Surrogate-model predictions for materials that may not exist

* NiMgO2 (space group Pnma): ML-r2SCAN vibrational free energy at 100 K 68.0 meV per atom
* Ga(IO3)3 (space group R-3): ML-r2SCAN+rVV10 vibrational free energy at 100 K 64.6 meV per atom
* NdAgTe2 (space group P-42_1m): ML-r2SCAN+rVV10 vibrational free energy at 100 K 6.2 meV per atom
* HgSc4P4O (space group R3m): ML-r2SCAN+rVV10 vibrational free energy at 100 K 41.2 meV per atom
* Ag2MnBr6 (space group P-3m1): ML-r2SCAN+U vibrational free energy at 100 K 9.5 meV per atom
* NiCuMnF6 (space group Cmce): ML-r2SCAN+U vibrational free energy at 100 K 46.6 meV per atom
* CoSnTa2O8 (space group C2/c): ML-r2SCAN+U vibrational free energy at 100 K 68.0 meV per atom
* MgIn2Te4 (space group P-43m): ML-r2SCAN+rVV10 vibrational free energy at 100 K 13.0 meV per atom
* Ce2H4Se (space group R-3m): ML-r2SCAN vibrational free energy at 100 K 106.4 meV per atom
* BaRb(SeO3)2 (space group P-1): ML-r2SCAN vibrational free energy at 100 K 51.5 meV per atom
* Na2Se (space group Fm-3m): ML-r2SCAN+rVV10 vibrational free energy at 100 K 22.2 meV per atom
* Rb2Ca3C2O6F4 (space group C2/m): ML-r2SCAN vibrational free energy at 100 K 72.0 meV per atom
* Sr3Ga2PbO5 (space group P6/mmm): ML-r2SCAN+U vibrational free energy at 100 K 42.8 meV per atom
* Sc2PtS5 (space group Pnma): ML-r2SCAN vibrational free energy at 100 K 40.6 meV per atom
* Zn3Cu2O5 (space group Cc): ML-r2SCAN+rVV10 vibrational free energy at 100 K 55.7 meV per atom
* Y6GaGe2O12 (space group C2/m): ML-r2SCAN vibrational free energy at 100 K 55.5 meV per atom
* Cu2HgSbTe2S2 (space group C2): ML-r2SCAN vibrational free energy at 100 K 16.5 meV per atom
* Na3Ba2B6O12Cl (space group P-1): ML-r2SCAN vibrational free energy at 100 K 94.4 meV per atom
* KCoS2 (space group P6_3/mmc): ML-r2SCAN vibrational free energy at 100 K 41.0 meV per atom
* Sr3BaO4 (space group Pmn2_1): ML-r2SCAN vibrational free energy at 100 K 36.2 meV per atom
* Rb2B2SeS3 (space group P3m1): ML-r2SCAN vibrational free energy at 100 K 46.3 meV per atom
* SrGeCl6 (space group R-3): ML-r2SCAN vibrational free energy at 100 K 26.1 meV per atom
* VO(AsO4) (space group Cc): ML-r2SCAN vibrational free energy at 100 K 79.6 meV per atom
* Mo5O14 (space group P-1): ML-r2SCAN+U vibrational free energy at 100 K 72.3 meV per atom